Surrogate-model predictions for known or invented materials:

Q: What does ML-r2SCAN+rVV10 give for an isolated Mn impurity in C (carbon) (P6₃/mmc, no. 194)?
A: The heat of solution from its element is 5.04 eV.

Q: What does ML-DD-RSH-CAM give for the In vacancy in inverse spinel magnesium indium sulfide (Imma, no. 74) (remark: further charges may be stable)?
A: The transition level above valence band (+1/0) is 1.29 eV.